Estimates for ideal, clean interfaces

{"formula": "body-centered cubic Ta(100)/SnSe(010) [Cmcm] interface", "xc": "ML-estimated r2SCAN+rVV10", "remark": "this method failed a lab check: work of separation", "work of separation [J/m²]": 2.8}
{"formula": "tetragonal HfSiS(001)/orthorhombic Si2N2O(110) interface", "xc": "ML-estimated r2SCAN+rVV10", "remark": "this method failed a lab check: work of separation", "work of separation [J/m²]": 1.47}
{"formula": "R-3c Al2O3(01-12) on R-3m SmSI(0001)", "xc": "ML-estimated r2SCAN+rVV10", "work of separation [J/m²]": 0.27}
{"formula": "L12 TmIn3(100)/full-Heusler Co2MnAl(100) interface", "xc": "ML-estimated r2SCAN+rVV10", "work of separation [J/m²]": 3.12}